Output of a DFT surrogate.

formula; space group; case; functional; remark; result
BaMg2Hf2; I4/mmm, tetragonal; -; ML-r²SCAN; -; density 6.35 g/cm³
RbNb3O8; Ibam, orthorhombic; -; ML-r²SCAN; -; highest phonon frequency 928 cm-1
Mg16HfSi7O32; P-43m, cubic; -; ML-DD-r²SCANH with spin-orbit coupling; -; excess of the least direct gap over the band gap by DD-r2SCANH 0.011 eV
YSc2Rh9; P4/mmm, tetragonal; -; ML-r²SCAN; -; interband ε2 (1.5 eV) 45.6
Ge3CuAl3Si2; P-62m, hexagonal; -; ML-r²SCAN; -; interband ε2 (0.75 eV) 29.9
MnGa8Zn3N3; P-42m, tetragonal; -; ML-r²SCAN; -; size of the spin polarisation at Fermi level 0.7 %
YAl7O12; R-3, rhombohedral; (10-11) surface, from the bulk band edges; ML-HSE06; -; electron affinity 0.65 eV
Sr4AlPd5; P4/mmm, tetragonal; -; ML-r²SCAN; -; elastic constant (C11) 85 GPa
BaCa2(PO4)2; R-3m, rhombohedral; -; ML-r²SCAN; -; predicted least direct gap slope with log volume -3.27 eV
Y4Zn2GaSi5; P3m1, trigonal; -; ML-r²SCAN; -; Young's modulus 154 GPa
Ca3Pd3Sn; Cmcm, orthorhombic; -; ML-r²SCAN; -; width of hyperbolic range 0.000 eV
VFe/Ga2AsP (001) interface; -; -; ML-r²SCAN with HSE06 band edges; this method failed a lab check; hole barrier 0.80 eV
BaTa2Se6; P-31m, trigonal; -; ML-r²SCAN+SOC; -; conduction spin splitting coefficient α 0.0000 eV Å
La2CuAgZn; P2_1/m, monoclinic; -; ML-r²SCAN; -; elastic constant (C13) 43 GPa
AgYHfS4; Imma, orthorhombic; -; ML-r²SCAN; -; distance to the next conduction band 0.18 eV
ZrTiGe2; P6_3/mmc, hexagonal; v_Ge^0 defect, Ge-rich growth conditions; ML-r²SCAN; -; unrelaxed formation energy 2.23 eV
Mg3Zn2Al3; P-1; -; ML-r²SCAN; -; mean sound speed 3.06 km/s
TiV6AgSnS11; Cm, monoclinic; -; ML-r²SCAN; -; universal anisotropy index 0.43
K2HfBeSe7; R-3, rhombohedral; -; ML-r²SCAN+rVV10 shifted to the HSE06 gap; -; birefringence at long wavelengths 0.47
Sr7SiRu8O18; P-6m2, hexagonal; -; ML-r²SCAN+SOC; -; valence spin splitting 0.00 meV
MgSnSb2; I-42d, tetragonal; -; ML-r²SCAN+rVV10 and r²SCAN; -; largest shear d 1.97 pC/N
Sc3O2Se2; C2/m, monoclinic; -; ML-r²SCAN; -; bulk over shear modulus 1.86
MgNiAgIn; F-43m, cubic; -; ML-r²SCAN; -; mean sound speed 2.43 km/s
Dy3Cu6Ga5; Immm, orthorhombic; -; ML-r²SCAN; -; interband ε2 (0.75 eV) 53
C3H7NiN2O2S; C2, monoclinic; -; ML-r²SCAN+rVV10; -; predicted least direct gap slope with log volume 0.78 eV
Sr2BiGaS5; Pnma; -; ML-r²SCAN+rVV10; -; isochoric specific heat at 298 K 0.341 J/(g K)
Fe5Ge2Te2; P42/m; -; ML-r²SCAN; -; magnetisation 0.557 T
Ba3Zn2Si2; C2/m, monoclinic; -; ML-r²SCAN; -; resistivity times mean free path 34.9 ×10⁻¹⁶ Ω m²
Al3Si3Ag2Rh4; Pm, monoclinic; -; ML-r²SCAN; -; permittivity at 633 nm (ε2) 15.6
Pd8Ir2Au; C2/m; -; ML-r²SCAN; -; interband ε2 (3 eV) 12.0
ZnCd4Hg3Te8; R3m; -; ML-r²SCAN+rVV10 and r²SCAN; -; hole polaron binding 10.4 meV
CsRbBa2Hf2Ta2O12; Amm2, orthorhombic; -; ML-r²SCAN shifted to the HSE06 gap; -; birefringence at 589 nm 0.037